SrPd4Sn2 (space group I4/mcm), Pd and Sn on each other's sites, charge: 0 / ML-r²SCAN / energy to exchange two nearby atoms: 1.58 eV
Mg5Rh2Zn5 (space group No. 12), Rh_Mg + Mg_Rh antisite pair, charge: 0 / ML-r²SCAN / energy to exchange two nearby atoms: 1.22 eV
Ag6BO8 (space group No. 225), B_Ag + Ag_B antisite pair, charge: 0 / ML-r²SCAN / energy to exchange two nearby atoms: 3.03 eV
Ag2ZnGeTe4 (space group No. 82), Zn_Ge + Ge_Zn antisite pair, charge: 0 / ML-r2SCAN+rVV10 / energy to exchange two nearby atoms: 0.68 eV
Mg3Ta6O11 (space group No. 164), Mg_Ta + Ta_Mg antisite pair, charge: 0 / ML-r²SCAN / energy to exchange two nearby atoms: 3.20 eV
K2CaV2O7 (space group P-1), Ca and V on each other's sites, charge: 0 / ML-r²SCAN / energy to exchange two nearby atoms: 4.04 eV
Li3Ni7P4 (space group No. 12), P_Li + Li_P antisite pair, charge: 0 / ML-r²SCAN / energy to exchange two nearby atoms: 2.49 eV
As2MnAl (space group Fm-3m), Al and Mn on each other's sites, charge: 0 / ML-r²SCAN / energy to exchange two nearby atoms: 0.44 eV